Estimates, from a fitted model

For each compound: ML-estimated Debye temperature θ_D [kelvins]; ML-estimated enthalpy of formation [eV per atom]; ML-estimated volume per atom [Å^3]; ML-estimated heat conductivity [W m⁻¹ K⁻¹]
CeC6: 519, -0.13, 10.7, 28
Ta₂V₃.₅₂Si₀.₄₈: 358, -0.22, 15.0, 11
Al4Cu4Hf3: 369, -0.43, 15.6, 29
ordered Hf₀.₅Zr₀.₅O₃: 457, -2.89, 11.8, 4.6
HoAl4: 376, -0.34, 19.2, 29
MnRu₀.₉₆Fe₀.₀₄: 413, -0.09, 13.3, 26
Rh0.8Co0.2: 455, 0.02, 13.4, 90
BH₇N₁₆C₁₉: 263, 0.28, 12.7, 4.8